Surrogate-model predictions

According to ML-r2SCAN+rVV10, C2/m Nb6C5(021) on Pm-3m HfIr3(100) has a work of separation per unit area of 4.39 J/m².
According to ML-r2SCAN+rVV10, β-W(100) on a Mo(110) substrate has a work of separation per unit area of 5.89 J/m².
According to ML-r2SCAN+rVV10, LaPd$_{3}$(111) on a trigonal La$_{2}$O$_{3}$(0001) substrate (remark: this method failed a lab check: work of separation) has a work of separation per unit area of 1.07 J/m².
At the ML-r2SCAN+rVV10 level, R-3m Ba2NF(0001) on Fm-3m Rb2PtCl6(111) shows a work of separation per unit area of 0.56 J/m².
According to ML-r2SCAN+rVV10, Fd-3m ZnAl2S4(111) on Fm-3m PbS(111) has a work of separation per unit area of 0.88 J/m².
According to ML-r2SCAN+rVV10, CuRhO$_{2}$(10$\bar{1}$4) on a MgF$_{2}$(100) substrate has a work of separation per unit area of 1.13 J/m².
According to ML-r2SCAN+rVV10, TmIn$_{3}$(110) on a CaF$_{2}$(110) substrate (remark: this method failed a lab check: work of separation) has a work of separation per unit area of 0.78 J/m².
At the ML-r2SCAN+rVV10 level, the Pb(111)/Mo$_{2}$N(100) (anti-anatase type) interface (remark: this method has passed no lab check, and failed one on pairs that react) shows an interface separation energy of 1.73 J/m².